ML-r2SCAN+rVV10 with HSE06 band edges predicts that Pm-3m Ca3SnO(110) on Pm-3m SrTiO3(110) has a valence band offset (Ca3SnO relative to SrTiO3) of 3.71 eV.
ML-r2SCAN+rVV10 with HSE06 band edges gives Fm-3m KI(100) on P21/c LaTaO4(100) a valence band offset (KI relative to LaTaO4) of 1.13 eV.
ML-r2SCAN+rVV10 with HSE06 band edges gives calcium fluoride (110) (Fm-3m) covered by lanthanum oxyfluoride (101) (P4/nmm) a valence band offset (LaOF relative to CaF2) of 2.97 eV.
ML-r2SCAN+rVV10 with HSE06 band edges gives Bi2Al4O9(100) (Pbam) covered by silver chloride (100) (Fm-3m) a valence band offset (AgCl relative to Bi2Al4O9) of 0.88 eV.